Surrogate-model predictions

Crystal	Functional	Remark	Work of separation [J/m²]
Pm$\bar{3}$m Cu$_3$Au(110)/Cmcm TiSi$_2$(010) interface	ML-predicted r2SCAN+rVV10	-	3.58
Fm$\bar{3}$m Pt(111)/R$\bar{3}$m CdCl$_2$(0001) interface	ML-predicted r2SCAN+rVV10	this method failed a lab check: work of separation	0.46
Pm$\bar{3}$m YMg(100)/P6/mmm ZrB$_2$(11$\bar{2}$0) interface	ML-predicted r2SCAN+rVV10	-	3.43
Im$\bar{3}$m Na(111)/R$\bar{3}$m As(0001) interface	ML-predicted r2SCAN+rVV10	-	0.65
F$\bar{4}$3m HoAuSn(110)/P2$_1$3 RuSi(110) interface	ML-predicted r2SCAN+rVV10	-	3.11
R$\bar{3}$m Ti$_5$Al$_2$C$_3$(0001)/Pm$\bar{3}$m YMg(100) interface	ML-predicted r2SCAN+rVV10	-	2.57
Ir(001) on Sn-ended SrSnO3(010) (orthorhombic perovskite structure)	ML-predicted r2SCAN+rVV10	this method failed a lab check: a work of adhesion's change between two substrates	2.39
P6/mmm ThNi2(10-11) on P63/mmc Ti2AlN(0001)	ML-predicted r2SCAN+rVV10	-	3.91
Aea2 Si2CN4(100) on Fddd RuAl2(111)	ML-predicted r2SCAN+rVV10	-	1.89
P6$_3$/mcm Sc$_5$Si$_3$(10$\bar{1}$0)/C2/m TaSb$_2$(10$\bar{1}$) interface	ML-predicted r2SCAN+rVV10	-	1.96
P6$_3$/mmc Pr(0001)/F$\bar{4}$3m GaAs(110) interface	ML-predicted r2SCAN+rVV10	this method failed a lab check: work of separation	2.08
I4/mmm WSi$_2$(110)/I4/mmm ZrH$_2$(101) interface	ML-predicted r2SCAN+rVV10	-	2.92
Fd-3m YIr2(100) on P-62m TaN(10-11)	ML-predicted r2SCAN+rVV10	-	3.48
film of Pd(001) on TaN(10$\bar{1}$0) (tungsten carbide type)	ML-predicted r2SCAN+rVV10	this method has passed no lab check, and failed one on pairs that react	2.45
Cmcm BaPdS$_2$(010)/P$\bar{6}$m2 GaSe(0001) interface	ML-predicted r2SCAN+rVV10	-	0.35
Ce(111) on Ti-ended TiB2(0001) (aluminium diboride structure)	ML-predicted r2SCAN+rVV10	this method has passed no lab check, and failed one on pairs that react	3.12
film of Ca(111) on ZrO$_2$(111) (baddeleyite type)	ML-predicted r2SCAN+rVV10	this method failed a lab check: a work of adhesion's change between two substrates	1.44
I4$_1$/a BaAu$_2$O$_4$(101)/R$\bar{3}$m RbLuO$_2$(0001) interface	ML-predicted r2SCAN+rVV10	-	0.65
R$\bar{3}$m B$_6$O(10$\bar{1}$1)/I4$_1$/amd TbVO$_4$(110) interface	ML-predicted r2SCAN+rVV10	-	2.15
P63/mmc NiSb(10-10) on P4/mbm Ta3B2(100)	ML-predicted r2SCAN+rVV10	-	2.72
P4$_2$/mnm MgH$_2$(101)/P2/c ScTaO$_4$(010) interface	ML-predicted r2SCAN+rVV10	-	1.17
film of Be(0001) on TaN(10$\bar{1}$0) (tungsten carbide type)	ML-predicted r2SCAN+rVV10	this method has passed no lab check, and failed one on pairs that react	1.91
Cmcm BaPd(010) on Pnma LaAsTe(101)	ML-predicted r2SCAN+rVV10	this method failed a lab check: work of separation	0.82
I$\bar{4}$ BPO$_4$(100)/I4$_1$/a SrAu$_2$O$_4$(112) interface	ML-predicted r2SCAN+rVV10	-	1.62
Fm$\bar{3}$m Cu(110)/P$\bar{4}$2$_1$m BaSe$_3$(001) interface	ML-predicted r2SCAN+rVV10	this method failed a lab check: work of separation	1.81
P6$_3$/mmc Mg(10$\bar{1}$1)/I4$_1$/amd YSi$_2$(101) interface	ML-predicted r2SCAN+rVV10	-	1.43
Fm$\bar{3}$m Ir(100)/P6$_3$/mmc Ti(0001) interface	ML-predicted r2SCAN+rVV10	-	7.21
Pm$\bar{3}$m Sc$_3$InN(100)/P6$_3$/mmc MoTe$_2$(0001) interface	ML-predicted r2SCAN+rVV10	this method failed a lab check: work of separation	0.96
Pm$\bar{3}$m LaMg(100)/Fm$\bar{3}$m VN(100) interface	ML-predicted r2SCAN+rVV10	-	1.95
R$\bar{3}$c Zr$_3$O(0001)/Fm$\bar{3}$m Al(100) interface	ML-predicted r2SCAN+rVV10	-	3.75
P2/c ZnWO$_4$(110)/R$\bar{3}$m YOF(0001) interface	ML-predicted r2SCAN+rVV10	-	0.63
Pm$\bar{3}$m LaZn(110)/P2$_1$/c Sr$_2$B$_2$O$_5$(101) interface	ML-predicted r2SCAN+rVV10	this method failed a lab check: work of separation	1.09